YGa6 on Ge(111) by ML-r²SCAN => interface energy 0.13 J/m²
InAs (110) with a Fe₃Si overlayer by ML-r²SCAN => interface energy 2.02 J/m²
Ti2AlN on N-terminated diamond(001) by ML-r²SCAN => interface energy -0.35 J/m²
HfMo2 on GaSb(001) by ML-r²SCAN => interface energy 0.63 J/m²
CdZnTe₂ (001) with a V₂C overlayer by ML-r²SCAN => interface energy 1.53 J/m²
ZnS (110) with a TiNi₂Ga overlayer by ML-r²SCAN => interface energy 0.49 J/m²
Mo3S4 on GaN(0001) by ML-r²SCAN => interface energy 1.63 J/m²
Si (001) with a Ni₂P overlayer, with In segregation by ML-r²SCAN => interface energy 0.74 J/m²
AlN (101̄0) with a Sc₅Sn₃ overlayer by ML-r²SCAN => interface energy 1.33 J/m²
3C-SiC (001) with a Mg₅Ga₂ overlayer by ML-r²SCAN => interface energy 1.77 J/m²
Ge (001) with a Hf₂Ga₃ overlayer by ML-r²SCAN => interface energy 0.80 J/m²
Si (111) with a Nb₃In overlayer, with N segregation by ML-r²SCAN => interface energy -0.42 J/m²
β-Ga₂O₃ (100) with an Er₃Si₅ overlayer by ML-r²SCAN => interface energy -3.91 J/m²
6H-SiC (0001̄) with a Ti₃Au overlayer by ML-r²SCAN => interface energy 1.19 J/m²
SiGe (001) with a HfIr₃ overlayer by ML-r²SCAN => interface energy 0.23 J/m²
H-terminated diamond (110) with a PdSb₂ overlayer by ML-r²SCAN => interface energy -0.07 J/m²
GaAs (001) with a Fe₃Si overlayer by ML-r²SCAN => interface energy 2.12 J/m²
4H-SiC (0001) with a CoSi₂ overlayer by ML-r²SCAN => interface energy 1.74 J/m²
CuS2 on Si(111) by ML-r²SCAN => interface energy -0.45 J/m²
Si (111) with a PdGa overlayer, with P segregation by ML-r²SCAN => interface energy 0.57 J/m²
InGaAs₂ (110) with a ZrGa overlayer by ML-r²SCAN => interface energy 0.19 J/m²
TiAl3 on CdZnTe2(110) by ML-r²SCAN => interface energy 1.09 J/m²
ZnO (0001̄) with a RuAl overlayer by ML-r²SCAN => interface energy -0.92 J/m²
c-BN (001) with a Ho overlayer by ML-r²SCAN => interface energy 0.82 J/m²
TaV2 on InGaP2(110) by ML-r²SCAN => interface energy -0.19 J/m²
ScIr on InGaAs2(001) by ML-r²SCAN => interface energy 0.45 J/m²
AlGaAs₂ (001) with a RhSb overlayer by ML-r²SCAN => interface energy 0.87 J/m²
AlGaN₂ (0001) with a ScGa overlayer by ML-r²SCAN => interface energy -0.14 J/m²
GaP (110) with a Mg overlayer by ML-r²SCAN => interface energy -0.09 J/m²
InAlP₂ (001) with a CoAl overlayer by ML-r²SCAN => interface energy 1.16 J/m²
diamond (001) with a LaIr₂ overlayer by ML-r²SCAN => interface energy 4.21 J/m²
LaCu2 on 3C-SiC(110) by ML-r²SCAN => interface energy 1.57 J/m²